Estimates, from a fitted model

ML-estimated bulk modulus K [gigapascals]:
ScAs12Fe4 125
TiTaAlC 187
Eu9In7P13 56
Sc0.37Pd0.4F3.63 22.3
Ca2SrTeO6 (Fm-3m, #225) 120
B12Te 150
CuAsGeO 47.1
Zn2W3C 234
Cr2Ag14P2Se15 43.4
Co2Br2O7 40.1
GeRhTi 180
Ba0.06Sr0.94Mn2Bi2 36.4
K2SmHg2F9 54
La0.01Sr0.99Te 37.7
Cs2MgAlF7 43.7
La0.25Nb0.75PtGe 174